barium praseodymium europium nitride Ba2Pr4EuN13 [P-62m]
functional: ML-r2SCAN, quasi-harmonic to first order
average linear CTE at 300 K (r2SCAN): 12.6 ppm/°C

GaN(10-10) contacted by TaNi3
functional: ML-r2SCAN with HSE06 band edges
remark: this method failed a lab check
n-type Schottky barrier height: 0.89 eV

monolayer BiOCl on IrO2(110)
functional: ML-r2SCAN+rVV10 with HSE06 band edges
remark: this method failed a lab check
n-type Schottky barrier height: 0.33 eV

Lu3Mg2Co3Te4S [P-4]
functional: ML-r2SCAN+rVV10
modulus of elasticity in shear: 45.9 GPa

(102) Cs3SCl surface [Pnma]
functional: ML-r²SCAN
γ_surf: 0.16 J m⁻²

intermetallic Rh6PdPt [Fm-3m]
functional: ML-r²SCAN
modulus of elasticity in shear: 136 GPa

UZr2P3 [Immm], (103) surface
functional: ML-RPBE
RPBE ΔE_ads(*N): -0.63 eV

amorphous Si16.8Sc9.4Hf8.7O65.1
functional: ML-r2SCAN with HSE06's shift
remark: a learned potential made the glass; this method failed a lab check
predicted Tauc gap: 5.98 eV

copper chromium hafnium sulfide CuCrHfS4 [P2], (110) surface
functional: ML-r²SCAN
γ_surf: 0.59 J m⁻²

interface between Pt(001) and GeO2(101) (rutile structure)
functional: ML-r2SCAN+rVV10 with HSE06 band edges
n-type Schottky barrier height: 1.10 eV

(110) intermetallic Rh3W8Au3 surface [Cm]
functional: ML-r²SCAN
vacuum work function: 4.73 eV

Ge3S [Cmme]
functional: ML-r2SCAN+rVV10
ω_p: 1.19 eV